Surrogate-model predictions

As hopping via vacancies in Al [Fm-3m] (fcc, on Al's site, paired with a vacancy of Al) was studied in ML-estimated r2SCAN, where its diffusion barrier equals 0.87 eV.
Within ML-estimated HSE06, Ti on O's site next to Y on Sr's site in tetragonal SrTiO3 is found to have a binding energy, neutral complex from neutral partners of 0.37 eV.
A complex of Ca substituting for Si and a Ge_Si substitution in Si2N2O [Cmc21] was studied in ML-HSE06, where its fixed-charge binding energy (q = +1) equals 0.34 eV.
Within estimated HSE06, Re on Zr's site next to interstitial C in HfZrO4 [Pc] (an ordered alloy) (remark: shallow levels aren't counted) is found to have a transition level above valence band (+5/+1) of 2.78 eV.